Surrogate-model predictions

Formula  Method  Interface separation energy [J/m2]
R-3m Bi2Se3(0001) on P42/mnm NiF2(110)  estimated r²SCAN+rVV10  0.24